Estimated by a model fitted to DFT

Formula  Symmetry  Case  Functional  Remark  Result
Si2N2O  Cmc21  B on Si's site next to In on Si's site  estimated HSE06  shallow levels aren't counted  E<sub>CBM</sub> - E(−/2−) 4.37 eV
alpha-quartz SiO<sub>2</sub>  -  sodium interstitial paired with a silicon vacancy  ML-HSE06  shallow levels aren't counted  E<sub>CBM</sub> - E(0/−) 5.05 eV
monoclinic ZrO<sub>2</sub>  -  selenium replacing oxygen paired with aluminum replacing zirconium  ML-predicted HSE06  shallow levels aren't counted  E<sub>CBM</sub> - E(+/−) 3.13 eV
anatase TiO<sub>2</sub>  #141  titanium vacancy paired with silicon replacing titanium  ML-estimated HSE06  shallow levels aren't counted  E<sub>CBM</sub> - E(+/0) 2.82 eV